Approximate values from a learned model for known or invented materials:

Task: estimate the ML-DFT-HSE06 result for monoclinic AlCuSrS$_3$ [P2$_1$/m].
Answer: predicted least direct gap 2.0 eV

Task: estimate the ML-DFT-r2SCAN result for tetragonal AlZnNb$_4$ [P4/mcc].
Answer: interband ε2 (5 eV) 9

Task: estimate the ML-r2SCAN+rVV10 result for triclinic V$_6$CaBa$_9$Sb$_2$S$_{28}$ [P-1] (absolute temperature 300 K).
Answer: lattice thermal conductivity 0.6 W/(m K)

Task: estimate the ML-r2SCAN+rVV10, against HSE06's band edges result for a phosphorus-on-oxygen substitution (P$_\text{O}$) in rhombohedral Zr$_3$GeSn$_4$O$_{12}$ [R-3].
Answer: defect's deepest level, from the nearer band edge 1.0 eV

Task: estimate the ML-DFT-r2SCAN result for tetragonal PdIr$_2$Sn$_2$Ni$_6$Cu$_4$ [I4/mmm].
Answer: lowest plasma frequency 3.1 eV

Q: What does ML-DFT-r2SCAN give for the (001) surface of Cr2ZrSe4 [C2/m]?
A: The tensile surface stress averaged over directions is 0.8 N/m.

Q: What does ML-DFT-r2SCAN give for tetragonal Zr$_4$CoSr$_2$Ge$_2$ [I4/mmm]?
A: The elastic constant (C12) is 41 GPa.

Q: What does ML-DFT-r2SCAN give for triclinic SnPtIr$_3$ [P-1]?
A: The spin polarisation of current is 13 %.